Surrogate-model predictions for materials that may not exist.

Within ML-r²SCAN, La$_{3}$Dy$_{2}$Ga$_{10}$Ag$_{3}$ in R-3m is found to have an elastic constant (C33) of 140 GPa.
Ca3Mg4Nb4 in Immm was studied in ML-r²SCAN, where its interband ε2 (5 eV) equals 3.81.